Estimated by a model fitted to DFT

| Crystal | Method | Remark | W_sep [J/m2] |
|---|---|---|---|
| R-3m copper gallium oxide (01-12) covered by Pm-3m ZrRu(100) | ML-predicted r2SCAN+rVV10 | this method failed a lab check: work of separation | 2.77 |
| I-42d AgGaSe2(110) on R-3m CsICl2(01-12) | ML-predicted r2SCAN+rVV10 | - | 0.32 |
| Fd-3m HfMo2(111) covered by Fm-3m scandium dodecaboride (111) | ML-predicted r2SCAN+rVV10 | - | 7.94 |
| Pnma tin monosulfide (100) covered by P6/mmm YGa2(10-11) | ML-predicted r2SCAN+rVV10 | this method failed a lab check: work of separation | 0.79 |
| Pmmn TaNi3(100) on P-3m1 SrMg2As2(0001) | ML-predicted r2SCAN+rVV10 | this method failed a lab check: work of separation | 1.76 |
| Pnma Ru4Si3(001) covered by P4_2/n Hf3Ge(110) | ML-predicted r2SCAN+rVV10 | - | 4.85 |
| RuAl(110) on TiN(110) (rock salt structure) | ML-predicted r2SCAN+rVV10 | this method has passed no lab check, and failed one on pairs that react | 3.66 |
| Pm-3m potassium manganese fluoride (111) covered by P-3m1 zirconium ditelluride (0001) | ML-predicted r2SCAN+rVV10 | this method failed a lab check: work of separation | 0.26 |
| P6_3/mmc tungsten diselenide (0001) covered by Pm-3n V3Sb(111) | ML-predicted r2SCAN+rVV10 | this method failed a lab check: work of separation | 1.17 |
| Fd-3m LuIr2(111) covered by Cmcm zirconium digermanide (010) | ML-predicted r2SCAN+rVV10 | - | 3.77 |
| P-6m2 indium monoselenide (0001) covered by Pm-3m LaCd(110) | ML-predicted r2SCAN+rVV10 | this method failed a lab check: work of separation | 1.14 |
| P4/nmm AgLaOS(001) covered by Pnma calcium scandate (001) | ML-predicted r2SCAN+rVV10 | - | 1.01 |
| Pnnm copper diselenide (010) covered by I4/mcm copper dialuminide (101) | ML-predicted r2SCAN+rVV10 | - | 1.53 |
| P6_3/mmc chromium aluminum carbide (0001) covered by I4/m Nb21S8(110) | ML-predicted r2SCAN+rVV10 | - | 4.39 |
| I-4 Cu2ZnSnS4(100) on P63mc GaN(11-20) | ML-predicted r2SCAN+rVV10 | - | 0.82 |
| P-3m1 La2O3(01-11) on R-3m TlBiTe2(0001) | ML-predicted r2SCAN+rVV10 | - | 0.27 |
| I-42d zinc germanium phosphide (110) covered by Fd-3m TiW(110) [bcc (110)] | ML-predicted r2SCAN+rVV10 | this method failed a lab check: work of separation | 3.19 |
| Cmcm FeAl6(001) covered by Im-3m tungsten(110) | ML-predicted r2SCAN+rVV10 | - | 4.42 |
| CuPd(110) on TaN-ended TaN(10−11) (tungsten carbide structure) | ML-predicted r2SCAN+rVV10 | this method has passed no lab check, and failed one on pairs that react | 3.14 |
| Pnnm calcium bromide (010) covered by Im-3m tungsten(110) | ML-predicted r2SCAN+rVV10 | this method failed a lab check: work of separation | 0.71 |
| P4/mbm Mo3B2(110) covered by Cmcm niobium monoboride (010) | ML-predicted r2SCAN+rVV10 | - | 5.57 |
| C2/m HgCdO2(100) covered by P4/nmm Ta2Se(001) | ML-predicted r2SCAN+rVV10 | this method failed a lab check: work of separation | 0.62 |
| Pm-3m Ni3Si(111) on I4/m Ba2CaWO6(001) | ML-predicted r2SCAN+rVV10 | this method failed a lab check: work of separation | 1.39 |
| I4/mcm dimolybdenum boride (001) covered by Pm-3m scandium trialuminide (110) | ML-predicted r2SCAN+rVV10 | - | 3.75 |